Surrogate-model predictions for real and hypothetical materials.

With ML-r²SCAN+rVV10, we obtain for orthorhombic MoGe2(100) on a γ-Mg2GeO4(110) substrate (remark: this method failed a lab check) a W_sep of 1.85 J m⁻².
Calculations on substitutional phosphorus on the silicon site in tetragonal ZnB2SiAs4 [I-42m, tetragonal] with ML-DFT-HSE06 (remark: further charges may be stable) yield a (+/0) thermodynamic transition level above the valence band edge of 1.07 eV.
Calculations on a B2 NdHg(100)/cubic SrO(100) stack with ML-r²SCAN+rVV10 with HSE06 band edges (remark: this method failed a lab check; 4f levels left out) yield an n-type Schottky barrier of 0.48 eV.
With ML-r²SCAN+rVV10 with HSE06 band edges, we obtain for a TiAl3-type NbGa3(112)/SiO2(001) [P4_12_12] stack (remark: this method failed a lab check) an n-type Schottky barrier of 3.41 eV.
With ML-DFT-r2SCAN, we obtain for orthorhombic KBaTiNbO6 [Imm2, orthorhombic] a high-frequency dielectric constant of 5.29.
Calculations on Pr2ZrS5 [Pnma] with ML-DFT-r2SCAN (remark: without LO-TO splitting) yield a highest optical phonon frequency at Γ of 350 1/cm.
With ML-r²SCAN+rVV10, we obtain for monoclinic K2BaCuGaSi3 [P2_1/c, monoclinic] a shear modulus of elasticity of 15.9 GPa.
With ML-DFT-r2SCAN, we obtain for the (01-12) surface of Ti4SiB7 [P-3m1] a WF of 4.22 eV.
With ML-DFT-r2SCAN, we obtain for orthorhombic LaY3Pd4O14 [Pmmm, orthorhombic] (remark: without LO-TO splitting) a highest optical phonon frequency at Γ of 666 1/cm.
With ML-r²SCAN+rVV10, we obtain for tantalum silicon zirconium oxide glass (Si/(Ta+Si+Zr) = 0.23, Zr/(Ta+Si+Zr) = 0.13) (remark: a learned potential made the glass) a mass per unit volume of 6.09 g/cc.
Calculations on orthorhombic Ca3MnN3(001) [Cmcm, orthorhombic] with ML-DFT-r2SCAN yield a surface energy γ of 0.89 J m⁻².
Calculations on rhombohedral CuZnScO3 [R3m, rhombohedral] with ML-DFT-r2SCAN yield a hole effective mass of 3.4 m_e.
Calculations on Y in an hcp Co matrix (T = 800 K) with ML-DFT-r2SCAN yield a grain boundary segregation free energy of -1.35 eV.
With ML-r²SCAN+rVV10 with HSE06 band edges, we obtain for cubic MgTe2(100) on top of tetragonal Ca2ZnN2(001) a VBO (MgTe2 relative to Ca2ZnN2) of -0.91 eV.
Calculations on trigonal CaPdCl6 [P321, trigonal] with ML-r²SCAN+U+rVV10 yield a shear modulus of elasticity of 7.8 GPa.
With ML-r²SCAN+rVV10 with HSE06 band edges, we obtain for I4/mmm MoSi2(001) on P21/c La2SiO5(100), fit 2 (remark: this method failed a lab check) an n-type Schottky barrier of 2.33 eV.
With ML-r²SCAN+rVV10, we obtain for Fm-3m SrF2(110) on P42/mnm SnO2(110) (remark: this method failed a lab check) a W_sep of 1.00 J m⁻².
Calculations on a neutral carbon vacancy in orthorhombic Ge4ZnC2 [Cmcm, orthorhombic] (at the C-rich extreme) with ML-DFT-r2SCAN yield an E_f of 1.10 eV.
Calculations on the Y impurity in Ag at T = 400 K with ML-DFT-r2SCAN yield a grain boundary segregation free energy of -0.48 eV.
Calculations on cubic MnAl10 [Fd-3m, cubic] with ML-DFT-r2SCAN yield an E_f of -0.04 eV/atom.
Calculations on monoclinic LiGaCl3 [P2_1/m, monoclinic] with ML-r²SCAN and r²SCAN+rVV10 yield a static dielectric constant ε0 of 8.2.
With ML-r²SCAN+rVV10, we obtain for tetragonal ZrAl3(001) on a trirutile-type Bi2MgO6(100) substrate (remark: this method failed a lab check) a W_sep of 5.71 J m⁻².
Calculations on substitutional zirconium on the scandium site in trigonal Ag2ScInO4 [P-3m1, trigonal] with ML-DFT-HSE06 (remark: further charges may be stable) yield a (+/0) thermodynamic transition level above the valence band edge of 2.12 eV.
With ML-r²SCAN+rVV10 with HSE06 band edges, we obtain for cubic ZnTe(110) on top of matlockite-type PbBrF(001) a VBO (ZnTe relative to PbBrF) of 2.22 eV.
Calculations on rhombohedral Mg3IrO6 [R-3, rhombohedral] with ML-DFT-r2SCAN yield a high-frequency dielectric constant of 5.93.
Calculations on a neutral gallium vacancy in tetragonal Ga4SiSb2Te [I-4, tetragonal] (at the Ga-rich extreme) with ML-r²SCAN+rVV10 yield an E_f of 2.06 eV.
Calculations on the As–V antisite pair in tetragonal Rh2VAs [I4/mmm, tetragonal] (charge: 0) with ML-DFT-r2SCAN yield an E_f (close antisite pair) of 1.92 eV.
Calculations on trigonal TaFe2Co2PdPt [P3m1, trigonal] with ML-DFT-r2SCAN yield a shear modulus of elasticity of 76 GPa.
Calculations on AlGaHfS5 [P4mm] with ML-r²SCAN+rVV10 yield a predicted energy gap of 0.81 eV.
With ML-r²SCAN+rVV10, we obtain for 2L-TaMn2TeSe (remark: this method failed a lab check) a work of separation W_sep of 0.359 J m⁻².
With ML-r²SCAN+rVV10 with HSE06 band edges, we obtain for V(110) on top of AlPO4(10−12) an n-type Schottky barrier of 2.77 eV.
With ML-r²SCAN with HSE06's shift, we obtain for amorphous Si60Al25Pd15 oxynitride with 42% N (remark: a learned potential made the glass; this method failed a lab check) a predicted Tauc gap energy ET of 3.70 eV.